Predictions of a model fitted to DFT for possibly hypothetical materials:

Calculations on glassy 85.1ZnO–14.9Ga2O3 (mol%) with ML-r2SCAN+rVV10 (remark: a learned potential made the glass) yield an E of 91 GPa. With ML-r2SCAN+rVV10, we obtain for glassy 63.9SnO2–23.8K2O–12.2In2O3 (mol%) (remark: a learned potential made the glass) an E of 67 GPa. With ML-r2SCAN+rVV10, we obtain for glassy 92P2O5–8Na2O (mol%) (remark: a learned potential made the glass) an E of 50 GPa. Calculations on melt-quenched amorphous Fe65Y21Mn14 with ML-r2SCAN (remark: a learned potential made the glass; the modulus is about 15% above a fully relaxed glass's) yield an E of 83 GPa. Calculations on amorphous P78H16S6 at 2.255 g/cm³ with ML-r2SCAN+rVV10 (remark: a learned potential made the glass) yield an E of 59 GPa. With ML-r2SCAN, we obtain for melt-quenched amorphous Cu53B18Pd21Zr8 (remark: a learned potential made the glass; the modulus is about 15% above a fully relaxed glass's) an E of 101 GPa. With ML-r2SCAN+rVV10, we obtain for amorphous As12Ge4Se84 (remark: a learned potential made the glass) an E of 12 GPa. Calculations on amorphous Hf70Al30 oxynitride with 17% N with ML-r2SCAN+rVV10 (remark: a learned potential made the glass) yield an E of 160 GPa. Calculations on glassy B79H21 (mass density 2.196 g cm⁻³) with ML-r2SCAN+rVV10 (remark: a learned potential made the glass) yield an E of 292 GPa. With ML-r2SCAN+rVV10, we obtain for glassy 50.4Al2O3–36.1ZrO2–13.5HfO2 (mol%) (remark: a learned potential made the glass) an E of 152 GPa. With ML-r2SCAN+rVV10, we obtain for glassy Hf0.67Al0.33O0.734N0.734 (remark: a learned potential made the glass) an E of 169 GPa. With ML-r2SCAN+rVV10, we obtain for glassy 38.9TeO2–34.4SrO–11.1La2O3–15.6PbO (mol%) (remark: a learned potential made the glass) an E of 43 GPa. With ML-r2SCAN+rVV10, we obtain for glassy C53H37B10 (mass density 1.626 g cm⁻³) (remark: a learned potential made the glass) an E of 87 GPa. With ML-r2SCAN+rVV10, we obtain for glassy 63P2O5–37La2O3 (mol%) (remark: a learned potential made the glass) an E of 56 GPa. Calculations on amorphous Al50Sr26Ti17Hf7 oxide with ML-r2SCAN+rVV10 (remark: a learned potential made the glass) yield an E of 95 GPa. With ML-r2SCAN+rVV10, we obtain for glassy 65.5TiO2–19La2O3–8.3BaO–7.1ZrO2 (mol%) (remark: a learned potential made the glass) an E of 95 GPa. With ML-r2SCAN+rVV10, we obtain for amorphous Al41Hf41Mg18 oxide (remark: a learned potential made the glass) an E of 147 GPa. Calculations on glassy Sb54Si25Te21 with ML-r2SCAN+rVV10 (remark: a learned potential made the glass) yield an E of 34 GPa. Calculations on glassy B72C24H4 (mass density 2.696 g cm⁻³) with ML-r2SCAN+rVV10 (remark: a learned potential made the glass) yield an E of 444 GPa. Calculations on glassy 79Bi2O3–21Y2O3 (mol%) with ML-r2SCAN+rVV10 (remark: a learned potential made the glass) yield an E of 47 GPa. Calculations on glassy Si42Sb21Te27Se10 with ML-r2SCAN+rVV10 (remark: a learned potential made the glass) yield an E of 33 GPa. Calculations on glassy 29.9Ta2O5–36.4HfO2–33.8BaO (mol%) with ML-r2SCAN+rVV10 (remark: a learned potential made the glass) yield an E of 79 GPa. Calculations on amorphous C94La4Co2 at 2.846 g/cm³ with ML-r2SCAN+rVV10 (remark: a learned potential made the glass) yield an E of 488 GPa. With ML-r2SCAN+rVV10, we obtain for amorphous Zn51Ag49 oxide (remark: a learned potential made the glass) an E of 69 GPa. Calculations on glassy Si0.84Li0.16O1.438N0.215 with ML-r2SCAN+rVV10 (remark: a learned potential made the glass) yield an E of 84 GPa. Calculations on glassy 85.1ZrO2–12.6Al2O3–2.3Li2O (mol%) with ML-r2SCAN+rVV10 (remark: a learned potential made the glass) yield an E of 141 GPa. With ML-r2SCAN, we obtain for melt-quenched amorphous Co84B11Ta5 (remark: a learned potential made the glass; the modulus is about 15% above a fully relaxed glass's) an E of 167 GPa. Calculations on amorphous Fe81Si10Hf9 with ML-r2SCAN (remark: a learned potential made the glass; the modulus is about 15% above a fully relaxed glass's) yield an E of 143 GPa. With ML-r2SCAN+rVV10, we obtain for glassy 38MgO–32ZrO2–30TiO2 (mol%) (remark: a learned potential made the glass) an E of 129 GPa. Calculations on glassy 69.5Ta2O5–30.5PbO (mol%) with ML-r2SCAN+rVV10 (remark: a learned potential made the glass) yield an E of 73 GPa. With ML-r2SCAN+rVV10, we obtain for glassy Ge65B35 (mass density 1.956 g cm⁻³) (remark: a learned potential made the glass) an E of 97 GPa. Calculations on amorphous Hf72Y17Sc6P5 oxide with ML-r2SCAN+rVV10 (remark: a learned potential made the glass) yield an E of 137 GPa.